Estimated by a model fitted to DFT

ML-estimated r2SCAN+rVV10 run on orthorhombic Ge₂ON₂ (110) covered by orthorhombic Ni₂Si (001) (remark: this method failed a lab check: work of separation) finished: ideal work of separation = 2.63 J/m2
ML-estimated r2SCAN+rVV10 run on cubic Ac (110) covered by orthorhombic MoP₂ (111) finished: ideal work of separation = 2.33 J/m2
ML-estimated r2SCAN+rVV10 run on orthorhombic HfSi (210) covered by tetragonal MoSi₂ (001) finished: ideal work of separation = 2.7 J/m2
ML-estimated r2SCAN+rVV10 run on tetragonal Cu₂CdSnS₄ (001) covered by cubic SrTl (100) (remark: this method failed a lab check: work of separation) finished: ideal work of separation = 2.38 J/m2